Formula	Symmetry	Functional	Remark	Linear pressure coefficient of Eg [meV/GPa]
orthorhombic Sr3Co2O6	Ccce	ML-r2SCAN+U	-	-8
tetragonal MgPtTeO6	P42nm	ML-DFT (r2SCAN)	-	31
triclinic KGd3Ag3Br3N7O20	P-1	ML-r2SCAN+rVV10	-	-21
tetragonal KScNb2O7	P4/mmm	ML-DFT (r2SCAN)	-	12
monoclinic Ge8H10K4O13	C2	ML-r2SCAN+rVV10	-	38
C2H7GdO8S	P-1	ML-r2SCAN+rVV10	-	65
Mn3Sb4As2O12	P42/m	ML-r2SCAN+U	-	-85
orthorhombic MnGaCrS4	Pccm	ML-DFT (r2SCAN)	-	-19
orthorhombic zinc phosphate (Zn3(PO4)2)	Cmce	ML-DFT (r2SCAN)	-	36
triclinic C8H16N2O12Si2V2	P-1	ML-r2SCAN+rVV10	-	-34
rhombohedral C12H24ILiO6	R-3	ML-r2SCAN+rVV10	-	156
monoclinic CsAg(NO3)2	P21/c	ML-DFT (r2SCAN)	-	-45
Pr5C2O9	P-1	ML-DFT (r2SCAN)	4f levels left out	-6
Sr3ScFeNi6F21	Cc	ML-r2SCAN+U+rVV10	-	-11
monoclinic vanadium tetrafluoride (VF4)	P21/c	ML-r2SCAN+U+rVV10	-	-19
Dy2B4O9	P-1	ML-DFT (r2SCAN)	4f levels left out	31
orthorhombic C7H9Br4NTi	Aea2	ML-r2SCAN+rVV10	-	-64
InGaSeO6	P-31c	ML-DFT (r2SCAN)	-	59
SrAl2O4	C2	ML-DFT (r2SCAN)	-	61
orthorhombic Sm4O4S3	Amm2	ML-DFT (r2SCAN)	4f levels left out	15
monoclinic Sr2CrMoO6	C2/m	ML-r2SCAN+U	-	-6
rhombohedral Bi2TeS2	R3m	ML-r2SCAN+rVV10	-	-115
MgZnY4O8	R3m	ML-r2SCAN+U	-	22
orthorhombic Bi2In4O9	Pbam	ML-r2SCAN+U	-	1